Rough figures, taken from calculations and perturbed at random.

If you need the binding energy of the complex (neutral defects, energy released on pairing) for B incorporated on the Si sublattice adjacent to Sc incorporated on the Si sublattice in 4H-SiC, approximate HSE gives 1.2 eV.
If you need the migration barrier in all three dimensions for La hopping between interstitial positions in zinc-blende ZnS (q=+3), approximate HSE gives about 0.51 eV.
Next is Cu hopping between interstitial positions in 4H-SiC (q=+1), where approximate r²SCAN puts the migration barrier in all three dimensions at about 1.79 eV.
The table lists the approximate HSE binding energy of the complex (neutral defects, energy released on pairing) for Li incorporated on the Zn sublattice adjacent to a H interstitial defect in monoclinic InGaZnO<sub>4</sub> (#10, alloy in an ordered configuration) as 3.4 eV.
If approximate HSE is used for N incorporated on the O sublattice adjacent to Y incorporated on the Hf sublattice in hafnon (HfSiO<sub>4</sub>) (remark: N_O–Y_Hf(+4) may not be converged; the host may rearrange around N_O–Y_Hf(+4); N_O(+5) may not be converged; the host may rearrange around N_O(+5)), the resulting binding energy of the complex (p-type limit, E<sub>F</sub> = E<sub>v</sub>, energy released on pairing) is about 1.6 eV.
According to approximate r²SCAN, the E<sub>m</sub> (3D, upper bound) for diffusion of the Re<sub>Ti</sub>-V<sub>Ti</sub> complex in hcp Ti equals about 0.99 eV.
The approximate HSE number for the binding energy of the complex (neutral defects, energy released on pairing) of Cl incorporated on the Se sublattice adjacent to a vacancy on the Se sublattice in ZnSe (remark: the host may rearrange around Cl_Se–v_Se(0)) is about 0.8 eV.
What does approximate HSE give for the binding energy of the complex ((La<sub>Hf</sub>-Y<sub>Hf</sub>)′ formed from La<sub>Hf</sub><sup>×</sup> + Y<sub>Hf</sub>′, energy released on pairing) of La on Hf's site next to Y on Hf's site in HfSiO4 (I41/amd)? -0.3 eV.
For O incorporated on the N sublattice adjacent to a vacancy on the B sublattice in c-BN, the approximate r²SCAN (0/1−) level relative to the valence band maximum is 1.5 eV.
For diffusion of the Cu<sub>Rh</sub>-V<sub>Rh</sub> complex in Rh, the diffusion activation energy at the approximate r²SCAN level of theory is 3.3 eV.
We report the approximate HSE metastable (1−/2−) level's depth below the conduction band minimum for Cl incorporated on the O sublattice adjacent to Hf incorporated on the Al sublattice in alpha-Al<sub>2</sub>O<sub>3</sub> (remark: the host may rearrange around Cl_O–Hf_Al(-2)) as about 1.08 eV.
For In migration by the vacancy mechanism in YOF (R-3m, rhombohedral, on Y's site, paired with a vacancy of Y, charge -3), the approximate r²SCAN E<sub>m</sub> in the (0 0 1) plane is about 3.17 eV.
The approximate r²SCAN data give the E<sub>f</sub>^vac for Cu migration by the vacancy mechanism in Nb (Im-3m, bcc, on Nb's site, paired with a vacancy of Nb) as 2.9 eV.
We consider C incorporated on the As sublattice adjacent to Mg incorporated on the Ga sublattice in GaAs, for which the approximate HSE binding energy of the complex (neutral defects, energy released on pairing) is -0.3 eV.
Our approximate HSE estimate of the (1−/2−) level relative to the valence band maximum for a vacancy on the Mo sublattice adjacent to a vacancy on the Mo sublattice in molybdenite (MoS<sub>2</sub>) (#194) (remark: v_Mo–v_Mo(-1) can rearrange into a lower defect; v_Mo–v_Mo can rearrange into a lower defect; the host may rearrange around v_Mo–v_Mo(-1)) is about 0.39 eV.
In the approximate HSE06 + spin-orbit coupling description of Sb for Si in plane 3 (site 3, with 4 Si as neighbours) at a contact of amorphous Ti0.50Si0.50 on Si, sample 1, the ΔΦ<sub>Bn</sub> is about -0.27 eV.
